Surrogate-model predictions

estimated hybrid DFT (HSE06) run on α-quartz SiO2 (P3221), Hf on Si's site next to S on O's site finished: binding energy (positive if they attract) (Hf_Si(0) + S_O(+2) + 2 h⁺ → Hf_Si–S_O(+4)) = 2.55 eV
ML-predicted hybrid DFT (HSE06) run on cubic Sc2O3 (Ia-3), Be on Sc's site next to interstitial H finished: binding energy (positive if they attract) (between neutral defects) = 5.45 eV
estimated hybrid DFT (HSE06) run on monoclinic zirconium oxide, complex formed by the hydrogen interstitial and indium at the zirconium position finished: binding energy (positive if they attract) (between neutral defects) = 4.88 eV
ML-estimated hybrid DFT (HSE06) run on ordered zinc-blende Si0.5Ge0.5, diffusion of interstitial gold, neutral charge state finished: migration barrier = 0.52 eV
ML-DFT (r2SCAN) run on β-gallia, diffusion of interstitial niobium, 5+ charge state finished: migration barrier = 1.61 eV
ML-hybrid DFT (HSE06) run on gallium(III) nitride (GaN), complex formed by the gallium vacancy and magnesium at the gallium position finished: binding energy (positive if they attract) (Mg_Ga(-1) + v_Ga(0) → Mg_Ga–v_Ga(-1)) = 0.03 eV
estimated hybrid DFT (HSE06) run on m-hafnium dioxide, complex formed by tantalum at the hafnium position and nickel at the hafnium position finished: binding energy (positive if they attract) (Ni_Hf(-1) + Ta_Hf(+1) → Ni_Hf–Ta_Hf(0)) = 0.36 eV
ML-hybrid DFT (HSE06) run on CuAu-I ordered InGaAs2 (P-4m2), C on Ga's site next to Sr on Ga's site, an ordered alloy finished: binding energy (positive if they attract) (Fermi level at the valence band's top) = 0.72 eV